Au3Ir2CoV18 (R-3m) by ML-r²SCAN (remark: probably metallic, and in good metals electrons carry most of the heat) => κ_min 1.18 W/(m K)
TaCu5Hf4 (P4/mmm) by ML-r²SCAN (remark: probably metallic, and in good metals electrons carry most of the heat) => κ_min 0.713 W/(m K)